Crystal & Space group & Method & B$_0$ [GPa] \\
\hline
tetragonal Te$_2$HgAs$_2$ & I4/mmm & ML-r2SCAN meta-GGA & 35.5 \\
hexagonal Zr$_6$Al$_5$C$_9$ (zirconium aluminum carbide) & P6$_3$/mmc & ML-r2SCAN+rVV10 & 206 \\
Ga11ErO18 & P3 & ML-r2SCAN meta-GGA & 206 \\
triclinic Si$_4$IrAu$_3$Se$_4$ & P$\bar{1}$ & ML-r2SCAN+rVV10 & 48.9 \\
Sc2OsSn & P4/mmm & ML-r2SCAN+rVV10 & 115 \\
monoclinic Y$_6$BiTe$_5$ (yttrium bismuth telluride) & C2/m & ML-r2SCAN meta-GGA & 63 \\
monoclinic PuMg$_2$Ag$_4$Cl$_{12}$ (plutonium magnesium silver chloride) & Cm & ML-r2SCAN+D4 & 27.4 \\
monoclinic Co$_{15}$SiSn$_{16}$ & Cm & ML-r2SCAN meta-GGA & 107 \\